Output of a DFT surrogate (not first-principles results)

Crystal	Symmetry	Case	Method	Remark	Result
YCr2Al20	Fd-3m	-	ML-r2SCAN+rVV10	-	energy of formation -0.1 eV/atom
PbHf4SnN3	R3m	-	ML-r2SCAN meta-GGA	-	shear modulus 58 GPa
Mg3TeSe2	Cc	I replacing Te	ML-r2SCAN+rVV10 with HSE06 band edges	further charges may be stable	transition level above valence band (+1/0) 3.2 eV
Co2PtSb	I-4m2	(110) face	ML-r2SCAN meta-GGA	-	surface energy 0.9 J/m2
Bi	R-3m	isolated Si impurity	ML-r2SCAN+rVV10	-	heat of solution from its element 1.2 eV
Y2O(SO4)	C2/m	-	ML-r2SCAN+rVV10	-	energy of formation -3.0 eV/atom
K6ZnO4	P6_3mc	at 300 K	ML-r2SCAN meta-GGA	-	isotopically pure lattice thermal conductivity 1.6 W/(m K)
Pmn21 Cu2MgSiSe4(010) on R-3m Ca2PI(0001)	-	-	ML-r2SCAN+rVV10 with HSE06 band edges	-	valence offset (film less substrate) 0.0 eV
LaRh2GaSn	I4mm	-	ML-r2SCAN meta-GGA	-	energy of formation -0.8 eV/atom
Ti0.87Al0.13O1.94 glass	-	-	ML-r2SCAN meta-GGA	a learned potential made the glass	static dielectric constant 28
KAgMgS2	Cmme	-	ML-r2SCAN+rVV10	-	mean electron mass 0.4 m_e
crystalline Mo3Rh/a-Al2O3, with 2 interfacial O atoms per nm²	-	-	ML-r2SCAN meta-GGA	a learned potential made the glass; this method failed a lab check	effective work function 4.5 eV